Q: What does ML-DFT-r2SCAN give for the protactinium hafnium oxide PaHfO4 (#13)?
A: The high-frequency dielectric constant ε∞ is 6.18.

Q: What does ML-r2SCAN+rVV10 give for Sn9H12BNO4 (#4)?
A: The electron effective mass m* is 0.87 m_0.